{"formula": "PbCN₂", "sg": "R-3m", "case": "Pb self-interstitial (Pbᵢ)", "xc": "ML-r2SCAN with HSE06 band edges", "remark": "further charges may be stable", "transition level above valence band (+1/0) [eV]": 1.77}
{"formula": "Al₀.₇₅In₀.₂₅As/Zn₀.₉₃₇₅Mg₀.₀₆₂₅S₀.₁₂₅Se₀.₈₇₅ on Al₀.₇₅Ga₀.₂₅As(110)", "xc": "ML-HSE06 with spin–orbit coupling", "remark": "this method failed a lab check", "hole barrier from the first layer into the second [eV]": 0.86}
{"formula": "BaMg2Ag15Pd6", "sg": "Immm", "xc": "ML-r2SCAN", "shear modulus [GPa]": 32.2}
{"formula": "amorphous Al78W22 oxynitride with 37% N", "xc": "ML-r2SCAN with HSE06's shift", "remark": "a learned potential made the glass; this method failed a lab check", "predicted Tauc gap [eV]": 3.67}
{"formula": "Zr₂Ni (110) on ScS (100)", "xc": "ML-r2SCAN+rVV10", "remark": "this method failed a lab check", "work of separation [J/m²]": 2.14}
{"formula": "MgVSiO₄(121)", "sg": "Pnma", "case": "from the bulk band edges", "xc": "ML-HSE06", "ionization potential [eV]": 4.71}
{"formula": "Zn0.5Cd0.5S/Al0.6875Ga0.3125As0.625Sb0.375 on GaAs(001)", "xc": "ML-HSE06 with spin–orbit coupling", "remark": "this method failed a lab check", "electron barrier from the first layer into the second [eV]": 0.54}
{"formula": "Co2VO5", "sg": "C2/c", "case": "Co migration by the vacancy mechanism, charge: 3, path: the easiest", "xc": "ML-HSE06 on a learned potential's paths", "migration barrier [eV]": 1.10}
{"formula": "amorphous Ti94Ni6 oxynitride with 16% N", "xc": "ML-r2SCAN with HSE06's shift", "remark": "a learned potential made the glass; this method failed a lab check", "predicted Tauc gap [eV]": 3.38}
{"formula": "InAs", "sg": "P6₃mc", "case": "Mg substituting for In (Mg(In))", "xc": "ML-DD-RSH-CAM", "remark": "further charges may be stable", "transition level above valence band (0/-1) [eV]": 0.01}
{"formula": "amorphous Se62Al25La13 oxide", "xc": "ML-r2SCAN", "remark": "a learned potential made the glass", "predicted gap with tail states [eV]": 3.35}
{"formula": "amorphous Ta36La34Si30 oxide", "xc": "ML-r2SCAN", "remark": "a learned potential made the glass", "predicted gap with tail states [eV]": 4.10}
{"formula": "Sn₂O₃", "sg": "P2₁/m", "xc": "ML-r2SCAN", "formation energy [eV per atom]": -1.63}
{"formula": "Ra₂GaSbS₅(012)", "sg": "Pnma", "xc": "ML-r2SCAN+rVV10", "ionization potential [eV]": 4.81}
{"formula": "Ca₂NiTeO₆", "sg": "P2₁/c", "xc": "ML-r2SCAN0", "static dielectric constant": 12.1}
{"formula": "GaAlH4SeSICl5", "sg": "P1", "xc": "ML-r2SCAN+rVV10", "bulk modulus [GPa]": 9.1}
{"formula": "amorphous Ca34Si28Al20B18 oxide", "xc": "ML-r2SCAN+rVV10", "remark": "a learned potential made the glass", "Young's modulus [GPa]": 70}
{"formula": "crystalline V₃WN₄ electrode on HfO₂", "xc": "ML-r2SCAN", "remark": "a learned potential made the glass", "unrelaxed work of separation [J/m²]": 2.00}
{"formula": "Ba₃Ho₂Al₄In₆Ir₅(001)", "sg": "Cmcm", "xc": "ML-r2SCAN", "surface energy [J/m²]": 0.71}
{"formula": "Re(0001) on CuAlO2(01−12) (delafossite structure)", "xc": "ML-r2SCAN+rVV10 with HSE06 band edges", "electron barrier [eV]": 1.82}
{"formula": "W(110) on NbN(001) (rock salt structure)", "xc": "ML-r2SCAN+rVV10", "remark": "this method failed a lab check", "work of separation [J/m²]": 3.49}
{"formula": "MgSiN₂ (010)/Cs₂ZrCl₆ (100) heterojunction", "xc": "ML-r2SCAN+rVV10 with HSE06 band edges", "valence offset (film less substrate) [eV]": 1.74}
{"formula": "CsDyHgSe₃", "sg": "Cmc2₁", "xc": "ML-r2SCAN+rVV10", "formation energy [eV per atom]": -1.46}
{"formula": "La8OsPt2Rh", "sg": "P-62m", "xc": "ML-r2SCAN", "plasma frequency [eV]": 2.25}
{"formula": "AcLa₃Y₂Cu₃O₁₂", "sg": "P-1", "xc": "ML-HSE06", "predicted band gap [eV]": 3.13}
{"formula": "V₈SnSi₁₅O₄₈", "sg": "P1", "xc": "ML-r2SCANh", "predicted band gap [eV]": 2.09}
{"formula": "NH₄SnBr₃", "sg": "Pnma", "xc": "ML-r2SCAN+rVV10", "shear modulus [GPa]": 7.5}
{"formula": "HfO₂-MgO-Al₂O₃-TiO₂ glass (molar ratio 50.3:35.6:4.7:9.4)", "xc": "ML-r2SCAN", "remark": "a learned potential made the glass", "static dielectric constant": 16.4}
{"formula": "MnNi₅As", "sg": "P4/mmm", "xc": "ML-r2SCAN", "formation energy [eV per atom]": -0.18}
{"formula": "P-3m1 SrMg2As2(0001) on P-421m BaTe3(001)", "xc": "ML-r2SCAN+rVV10 with HSE06 band edges", "valence offset (film less substrate) [eV]": 1.02}
{"formula": "CuBiO₃(001)", "sg": "C2/m", "xc": "ML-r2SCAN", "ionization potential [eV]": 5.17}
{"formula": "Au₅AgSi₄", "sg": "P4/mmm", "xc": "ML-r2SCAN", "shear modulus [GPa]": 22.7}